These calculated values have been blurred a little, so none is exact.

What does approximate DFT-r2SCAN give for the trap level E_t − E_v (0/-) of the (F_{O} + N_{O}) complex in cubic scandia (No. 206)? 4.41 eV.
In the approximate DFT-r2SCAN description of the (V_{C} + H_{i}) complex in 3C-silicon carbide (No. 216) (remark: the atom fills the vacancy), the trap level E_t − E_v (3+/+) is 0.44 eV.
As for C on Al's site next to N on O's site in alpha-Al2O3 (R-3c), the trap level E_t − E_v (2-/3-) with approximate PBE0 comes out at about 7.76 eV.
The predicted trap level E_t − E_v (2-/4-) for the (O_{i} + O_{i}) complex in InGaZnO4 (IGZO) (No. 10, an ordered alloy) (remark: O_i–O_i(-4) may not be converged; at or just beyond a band edge in HSE06), using approximate DFT-HSE06, is 2.92 eV.
The approximate DFT-r2SCAN data give the trap level E_t − E_v (+/0) for the (Si_{Hf} + Si_{Hf}) complex in HfSiO4 (hafnium orthosilicate) (No. 141) as -0.29 eV.
What does approximate DFT-HSE06 give for the trap level E_t − E_v (0/-) of the (V_{Ga} + F_{i}) complex in wurtzite gallium(III) nitride (No. 186) (remark: v_Ga–F_i(0) can rearrange into a lower defect; v_Ga–F_i can rearrange into a lower defect)? 1.53 eV.
For Si_{B} in c-boron nitride, we find the approximate DFT-r2SCAN trap level E_t − E_v (+/-) to be 4.69 eV.
Here the trap level E_t − E_v (-/2-) for the (V_{Ge} + O_{i}) complex in zinc-blende SiGe (No. 216, an ordered alloy) (remark: the host may rearrange around v_Ge–O_i(-1); v_Ge–O_i(-2) can rearrange into a lower defect; the host may rearrange around v_Ge–O_i(-2); v_Ge–O_i can rearrange into a lower defect) is given by approximate DFT-r2SCAN as about 0.7 eV.
Note that the approximate DFT-HSE06 trap level E_t − E_v (3-/4-) for the (C_{Al} + V_{Al}) complex in α-aluminum oxide (remark: C_Al–v_Al(-3) may not be converged; C_Al–v_Al(-4) may not be converged) is 6.5 eV.
